Properties predicted by machine learning for possibly hypothetical materials

[ML-r2SCAN+U] V4Cr3CoBiO20 in P-1, #2: distance to the next conduction band of its spin = 0.03 eV
[ML-r2SCAN+U] CaMn2(BO3)2 in P31m, #157: distance to the next conduction band of its spin = 0.97 eV